Machine-learning estimates for materials that may not exist (not calculations):

We ran ML-r2SCAN+rVV10 on CeAgCl5 (P212121) and found that its m<sub>h</sub>* is 7.0 m₀.
We ran ML-r²SCAN on rhombohedral AgBiCl6F6Pd2Ru (R3c, rhombohedral) and found that its m<sub>h</sub>* is 6.8 m₀.
We ran ML-r²SCAN on K2SnW3O12 (R-3m) and found that its m<sub>h</sub>* is 2.83 m₀.
When ordered Mg<sub>0.5</sub>Zn<sub>0.5</sub>Sb (Pca2<sub>1</sub>) is calculated with ML-r²SCAN, the m<sub>h</sub>* is 0.34 m₀.
When Cs<sub>6</sub>Na<sub>3</sub>GaBi<sub>2</sub>O<sub>9</sub> (R3m) is calculated with ML-r²SCAN, the m<sub>h</sub>* is 12.3 m₀.
When Ba3Pb2(BO3)3Cl (C2221) is calculated with ML-r²SCAN, the m<sub>h</sub>* is 1.44 m₀.
When FrRb<sub>2</sub>Ca<sub>5</sub>AsP<sub>8</sub> (Fm-3m) is calculated with ML-r2SCAN+rVV10, the m<sub>h</sub>* is 1.53 m₀.
We ran ML-r²SCAN on CuFeTeSe (Cc) and found that its m<sub>h</sub>* is 0.76 m₀.